Calculated results with some random noise added

{"formula": "polar orthorhombic HfO2", "case": "N_O substitution next to strontium substituting for hafnium", "xc": "approximate HSE06", "pair binding energy (N_O(+1) + Sr_Hf(-2) → N_O–Sr_Hf(-1)) [eV]": 0.64}